| crystal | functional | remark | formation energy [eV/atom] |
|---|---|---|---|
| Nb0.9Si0.1O2.45 glass | ML-r2SCAN+rVV10 | a learned potential made the glass | -2.84 |
| In0.52Ba0.48O1.26 glass | ML-r2SCAN+rVV10 | a learned potential made the glass | -2.29 |
| W0.73B0.07P0.07C0.13 glass | ML-r²SCAN | a learned potential made the glass | 0.22 |
| Al0.86Mg0.14O1.43 glass | ML-r2SCAN+rVV10 | a learned potential made the glass | -3.20 |
| Co0.28Al0.22C0.5 glass (mass density 3.194 g cm⁻³) | ML-r2SCAN+rVV10 | a learned potential made the glass | 0.35 |
| Sb0.35Te0.36S0.29 glass | ML-r2SCAN+rVV10 | a learned potential made the glass | -0.09 |
| Hf0.48B0.46Si0.06O1.77 glass | ML-r2SCAN+rVV10 | a learned potential made the glass | -3.18 |
| amorphous Si76Al24 oxynitride with 7% N | ML-r2SCAN+rVV10 | a learned potential made the glass | -2.83 |
| Si0.52K0.39Na0.09O1.28 glass | ML-r2SCAN+rVV10 | a learned potential made the glass | -2.74 |
| La0.53Pb0.47O1.265 glass | ML-r2SCAN+rVV10 | a learned potential made the glass | -2.54 |
| amorphous Hf49Si20B17Ti14 oxide | ML-r2SCAN+rVV10 | a learned potential made the glass | -3.31 |
| Hf0.58Zr0.24Ti0.12Al0.06O1.97 glass | ML-r2SCAN+rVV10 | a learned potential made the glass | -3.64 |
| ZrLaHfOxNy glass (Zr:La:Hf = 44:40:16, O:N = 80:20) | ML-r2SCAN+rVV10 | a learned potential made the glass | -3.28 |
| amorphous Hf71Si15Zr14 oxide | ML-r2SCAN+rVV10 | a learned potential made the glass | -3.60 |
| amorphous Zr94Sc6 oxynitride with 23% N | ML-r2SCAN+rVV10 | a learned potential made the glass | -3.18 |
| Mn0.23Ge0.64O0.04H0.09 glass (mass density 2.944 g cm⁻³) | ML-r2SCAN+rVV10 | a learned potential made the glass | 0.23 |
| Fe0.57Ti0.3Si0.13 glass | ML-r²SCAN | a learned potential made the glass | -0.13 |
| Hf0.68Zr0.16Al0.16O1.92 glass | ML-r2SCAN+rVV10 | a learned potential made the glass | -3.65 |
| Mg0.63Ba0.19Nb0.18O1.27 glass | ML-r2SCAN+rVV10 | a learned potential made the glass | -2.96 |
| Sn0.39Ge0.19As0.26Te0.16 glass | ML-r2SCAN+rVV10 | a learned potential made the glass | 0.05 |
| Sn0.5Zn0.2Al0.2Si0.1O1.7 glass | ML-r2SCAN+rVV10 | a learned potential made the glass | -2.11 |
| amorphous Ge83B17 | ML-r²SCAN | a learned potential made the glass | 0.25 |
| amorphous Cu54Ba46 oxide | ML-r2SCAN+rVV10 | a learned potential made the glass | -1.97 |
| Si–C–N–H glass (16 at.% Si, 56 at.% C, 5 at.% N and 23 at.% H, mass density 2.179 g cm⁻³) | ML-r2SCAN+rVV10 | a learned potential made the glass | 0.19 |
| amorphous Si59B30P7Al4 oxide | ML-r2SCAN+rVV10 | a learned potential made the glass | -2.81 |
| Ta0.65Ti0.23Si0.12O2.325 glass | ML-r2SCAN+rVV10 | a learned potential made the glass | -3.07 |
| HfYAlOxNy glass (Hf:Y:Al = 47:40:13, O:N = 81:19) | ML-r2SCAN+rVV10 | a learned potential made the glass | -3.31 |
| Si0.43K0.26P0.25B0.06O1.705 glass | ML-r2SCAN+rVV10 | a learned potential made the glass | -2.67 |
| Ge0.34Se0.19S0.47 glass | ML-r2SCAN+rVV10 | a learned potential made the glass | -0.25 |
| Ge0.29Te0.4Se0.31 glass | ML-r2SCAN+rVV10 | a learned potential made the glass | -0.05 |
| P0.59Ta0.41O2.5 glass | ML-r2SCAN+rVV10 | a learned potential made the glass | -2.59 |
| YScOxNy glass (Y:Sc = 89:11, O:N = 73:27) | ML-r2SCAN+rVV10 | a learned potential made the glass | -3.16 |